Machine-learning estimates, not calculations

Crystal & Method & Remark & Interfacial work of separation [J/m^2] \\
\hline
PbFCl-type LaSF(001) with a SiC(100) [F-43m] overlayer & ML-predicted r2SCAN+rVV10 & - & 2.12 \\
TiSi$_{2}$(001) [Cmcm] with a 1T-PdTe$_{2}$(0001) overlayer & ML-predicted r2SCAN+rVV10 & - & 1.16 \\
rhombohedral Sr$_{2}$NBr(10-11) with a β′-TaRu(101) overlayer & ML-predicted r2SCAN+rVV10 & this method failed a lab check: work of separation & 0.93 \\
P63/mcm Zr5Al3C(0001) on P-3m1 PdTe2(0001) & ML-predicted r2SCAN+rVV10 & - & 2.54 \\
L12 CuAu$_{3}$(100) with a hexagonal YB$_{2}$(11-20) overlayer & ML-predicted r2SCAN+rVV10 & - & 3.29 \\
R-3m AgInO2(01-12) on P63/m AcCl3(10-10) & ML-predicted r2SCAN+rVV10 & - & 0.53 \\
rhombohedral SmSI(0001) with a WC-type MoP(10-11) overlayer & ML-predicted r2SCAN+rVV10 & this method failed a lab check: work of separation & 0.61 \\
hexagonal Tc(10-11) with a monoclinic TaAs$_{2}$(20-1) overlayer & ML-predicted r2SCAN+rVV10 & - & 3.68 \\
I4/mmm Pt2Si(100) on F-43m GaAs(100) & ML-predicted r2SCAN+rVV10 & this method failed a lab check: work of separation & 1.7 \\
cubic BP(110) with an orthorhombic CoGe$_{2}$(110) overlayer & ML-predicted r2SCAN+rVV10 & this method failed a lab check: work of separation & 2.03 \\
trigonal Ti$_{2}$O(10-10) with a cubic Nb$_{3}$Sn(111) overlayer & ML-predicted r2SCAN+rVV10 & - & 4.13 \\
I4/mmm ZrH2(101) on P6/mmm YB2(10-11) & ML-predicted r2SCAN+rVV10 & - & 2.32 \\